Machine-learning estimates, not calculations

Crystal & Symmetry & Case & Theory & Migration barrier [eV] \\
\hline
Al2O3 & R-3c & As migration by the vacancy mechanism, corundum, on O's site, paired with a vacancy of O, charge +3 & estimated r²SCAN & 2.7 \\